{"formula": "Hf2NiPt(100) surface", "sg": "No. 11", "xc": "ML-DFT-r2SCAN", "surface energy [J/m2]": 1.95}
{"formula": "Zn0.3125Mg0.6875S0.0625Te0.9375/AlSb heterojunction, coherently strained to (001)-oriented InAs", "xc": "ML-HSE06 with spin–orbit coupling", "remark": "this method failed a lab check", "electron barrier from the first layer into the second [eV]": -0.09}
{"formula": "Pd2V2O7", "sg": "No. 15", "case": "O–Pd antisite pair, charge: 0", "xc": "ML-DFT-r2SCAN", "energy to exchange two nearby atoms [eV]": 4.23}
{"formula": "Ta2Ir5Sn", "sg": "No. 189", "xc": "ML-DFT-r2SCAN", "energy of formation [eV/atom]": -0.49}
{"formula": "BiOCl monolayer on an Al(110) electrode", "xc": "ML-r2SCAN+rVV10", "unrelaxed work of separation [J/m²]": 0.34}
{"formula": "InAs/Zn0.125Cd0.25Mg0.625Se on InAs0.8125P0.1875(001)", "xc": "ML-HSE06 with spin–orbit coupling", "remark": "this method failed a lab check", "hole barrier from the first layer into the second [eV]": 1.29}
{"formula": "In0.25Ga0.75As/ZnSe heterojunction, coherently strained to (001)-oriented GaAs", "xc": "ML-HSE06 with spin–orbit coupling", "remark": "this method failed a lab check", "electron barrier from the first layer into the second [eV]": 0.36}
{"formula": "Ru3In", "sg": "No. 221", "case": "In–Ru antisite pair, charge: 0", "xc": "ML-DFT-r2SCAN", "energy to exchange two nearby atoms [eV]": 0.58}